ML-r²SCAN predicts that a cubic PbSb7(110) slab (space group P-43m, #215) has a γ_surf of 0.3 J m-2. ML-r2SCAN with HSE06 band edges predicts that an Al atom occupying a Zn lattice site (Al_Zn) in triclinic O4WZn2 (space group P-1, #2) (remark: further charges may be stable) has a transition level ε(1+/0) measured from the VBM of 1.1 eV. ML-r2SCAN+rVV10 with HSE06 band edges predicts that Fe(110) on C(110) (diamond structure) has an electron injection barrier of 4.0 eV. ML-r2SCAN+rVV10 predicts that the dilute limit of La doping in monoclinic Bi (space group C2/m, #12) has a solution energy relative to the elemental solute of -1.8 eV.